Formula & Space group & System & Functional & Result \\
\hline
Lu4Th3O12 & P-1 & (01-2) surface & ML-DFT (r2SCAN) & specific surface energy 0.99 J m-2 \\
Zn6FeYO9 & P63/mmc & - & ML-r²SCAN+U & shear modulus 46.0 GPa \\
K2GeSi6O15 & P-1 & - & ML-DFT (r2SCAN) & ε∞ (r2SCAN) 2.45 \\
Mg14ZnVO16 & Pmmm & - & ML-r²SCAN+U and HSE06 & static k value 9.8 \\
Mg2Cd4Fe5Co10Bi3 & Pmm2 & - & ML-DFT (r2SCAN) & shear modulus 34.8 GPa \\
Be8RuNi2 & Immm & - & ML-DFT (r2SCAN) & plasma energy ħω_p 4.56 eV \\
Ti2Ni4P3 & R3 & - & ML-r²SCAN+rVV10 & shear modulus 91 GPa \\
Y2MgPdO6 & P21/c & (11-2) surface & ML-DFT (r2SCAN) & valence band maximum below the vacuum level 6.03 eV \\